# Approximate values from a learned model for possibly hypothetical materials (not calculations)

According to ML-r2SCANh, NaCr(CO3)2 (space group R-3) has an E_f of -1.9 eV/atom. According to ML-r2SCAN+rVV10, NiAl(110) on Pd2Si(0001) (Fe2P structure) (remark: this method failed a lab check) has an interfacial cleavage energy of 2.9 J m-2. According to ML-r2SCAN+U, Cu3FeO8Sr2Tl4 (space group Cmc21, #36) has a modulus of rigidity (G) of 20 GPa. At the ML-r2SCAN, quasi-harmonic to first order level, La2Rh7 (space group R-3, #148) shows a mean linear thermal expansion coefficient at 300 K from r2SCAN of 10 ×10⁻⁶ K⁻¹. At the ML-r2SCAN+rVV10 level, Cr2HfS6 (space group P-31m, #162) shows an E_f of -1.1 eV/atom. At the ML-DFT (r2SCAN) level, Re3Sr deposited on amorphous ZrO2 (remark: a learned potential made the glass) shows an unrelaxed work of adhesion of 2.5 J m-2. At the ML-DFT (r2SCAN) level, amorphous Fe83Ga7Si6Ni4 (remark: a learned potential made the glass) shows an energy of formation ΔEf of 0.0 eV/atom. According to an ML model of a learned potential, amorphous S90Sc10 oxynitride with 17% N has a density of 3.0 g/cc. According to ML-HSE06 + SOC, an InGaAs (68.75% In)/InAlAs (31.25% In) heterostructure on a (001) GaSb substrate (remark: this method failed a lab check) has a conduction band offset Ec(second layer) − Ec(first layer) of 0.9 eV. At the ML-DFT (r2SCAN) level, the barium–lanthanum anti-site defect pair in AuBaLa2S5 (space group I4/mcm, #140) (charge: 0) shows a defect formation energy E_form of a closely spaced antisite pair of 0.7 eV. According to ML-DFT (r2SCAN), Cu3Ga10La6Os4 (space group Pmmm, #47) has a bulk elastic modulus of 98 GPa. According to ML-r2SCAN+U, Ag3CrF7 (space group Cmmm) has a predicted band gap of 0.0 eV.